# Output of a DFT surrogate for materials that may not exist

Cs3O4Ru [P-1] | ML-r2SCAN | electron band mass 18.4 m_0
Al4N4SZn [R3m] | ML-r2SCAN | electron band mass 0.43 m_0
Cs2F4O2S [C2/m] | ML-r2SCAN | electron band mass 0.59 m_0
Ga2GeMgN4 [Cmc2_1] | ML-r2SCAN+rVV10 | electron band mass 0.221 m_0
Mn2O9V [P2_1] | ML-r2SCAN+U+rVV10 | electron band mass 8.0 m_0
Al4O16P3Sb [P-6m2] | ML-r2SCAN+rVV10 | electron band mass 0.70 m_0
BiK3O6Y2 [C2/m] | ML-r2SCAN | electron band mass 1.65 m_0
C16H14CdN4O2Se2 [P21/c] | ML-r2SCAN+rVV10 | electron band mass 6.0 m_0
C16H16BFeP [P-1] | ML-r2SCAN+rVV10 | electron band mass 8.5 m_0
Cu5O8V2 [Amm2] | ML-r2SCAN | electron band mass 5.8 m_0
As2O10TeZn3 [P2_1/c] | ML-r2SCAN | electron band mass 1.10 m_0
HgI2 [P42/nmc] | ML-r2SCAN+rVV10 | electron band mass 0.212 m_0
B8La2Mg2O21Sn2 [P1] | ML-r2SCAN | electron band mass 0.91 m_0
Li2InAlSe2S2 [P1] | ML-r2SCAN, over all directions | electron band mass 0.36 m_0
F4NiSn [P2_1/c] | ML-r2SCAN+U | electron band mass 1.81 m_0
AcFe4NaSe9Si [C2/m] | ML-r2SCAN+rVV10 | electron band mass 5.3 m_0
Ba6Mg3S16Sn4 [P1] | ML-r2SCAN+rVV10 | electron band mass 1.35 m_0
V(BF4)F [C2/c] | ML-r2SCAN+U | electron band mass 1.72 m_0
F4FeNbO2 [Cmmm] | ML-r2SCAN+U | electron band mass 5.1 m_0
MgNbO4 [P-1] | ML-r2SCAN+rVV10 | electron band mass 3.9 m_0
Ca7Si9SnN18 [P4/m] | ML-r2SCAN | electron band mass 0.65 m_0
BeI8K5Tl [P1] | ML-r2SCAN+rVV10 | electron band mass 1.40 m_0
Ta12MoO33 [C2] | ML-r2SCAN+rVV10 | electron band mass 1.07 m_0
Br2ClK7O2 [I4/mmm] | ML-r2SCAN+rVV10 | electron band mass 0.45 m_0
NaCa6VZn4O13 [Imm2] | ML-r2SCAN | electron band mass 3.6 m_0
LiCuP3O9 [P212121] | ML-r2SCAN | electron band mass 29 m_0
P14PtSn [Pnma] | ML-r2SCAN | electron band mass 0.86 m_0
C19H24Ge4O2 [P1] | ML-r2SCAN+rVV10 | electron band mass 5.3 m_0
Rb2SiTe2S [P-1] | ML-r2SCAN+rVV10 | electron band mass 1.23 m_0
Al3GdO8Pb2 [Pn-3m] | ML-r2SCAN | electron band mass 0.71 m_0
CaSr7Ti8O24 [Pm-3m] | ML-r2SCAN | electron band mass 0.70 m_0
CdN2O8Pt [C2/m] | ML-r2SCAN | electron band mass 2.31 m_0